Estimated by a model fitted to DFT

P-3m1 ZrTe<sub>2</sub> (0001) deposited on F-43m BeS (110) / ML-r2SCAN+rVV10 (remark: this method failed a lab check: work of separation) / work of interfacial separation 0.3 J m-2
Pm-3m CoAl (111) deposited on P-3m1 Co<sub>2</sub>AlSi<sub>2</sub> (01-11) / ML-r2SCAN+rVV10 / work of interfacial separation 4.1 J m-2
film of Ir (111) on Nb<sub>2</sub>C (0001) (anti-CdI2 structure) / ML-r2SCAN+rVV10 (remark: this method has passed no lab check, and failed one on pairs that react) / work of separation (WoS) 6.2 J m-2
Fm-3m Co<sub>2</sub>FeAl (110) deposited on I4/mmm Dy<sub>2</sub>O<sub>2</sub>Te (103) / ML-r2SCAN+rVV10 (remark: this method failed a lab check: work of separation) / work of interfacial separation 1.6 J m-2
Fm-3m Co<sub>2</sub>MnSi (111) deposited on F-43m BAs (111)B / ML-r2SCAN+rVV10 (remark: this method failed a lab check: work of separation) / work of interfacial separation 3.2 J m-2
Pm-3m TmIn<sub>3</sub> (100) deposited on Im-3m Na (100) / ML-r2SCAN+rVV10 / work of interfacial separation 1.1 J m-2
P6/mmm Li<sub>3</sub>N (10-10) deposited on Fm-3m CdF<sub>2</sub> (110) / ML-r2SCAN+rVV10 / work of interfacial separation 2 J m-2
Fd-3m NdMg<sub>2</sub> (111) deposited on Fm-3m YH<sub>2</sub> (111) / ML-r2SCAN+rVV10 / work of interfacial separation 1.4 J m-2